Estimates, from a fitted model

Columns: ML-estimated forbidden gap [eV]; ML-estimated T_m [K]; ML-estimated bulk modulus B [GPa]
PbTl₄F₆ is 3.8 664 23.3
Sr₃In₀.₂Fe₁.₈O₅Cl₂ is 2.2 1549 84
DySr₂PO₆ is 5.9 2219 142
Eu₂ZnAg₂S₂O₂ is 1.6 1425 77
Na2S4.8Se0.2 is 2.4 561 18.7
Mo₀.₂₆W₀.₇₄Se₀.₆₈S₁.₃₂ is 1.9 1517 56
Cs₂TeBr₄F₀.₀₅I₁.₉₅ is 1.8 849 13.4
Ho₂MgSe₃.₇₆S₀.₂₄ is 2.5 1726 61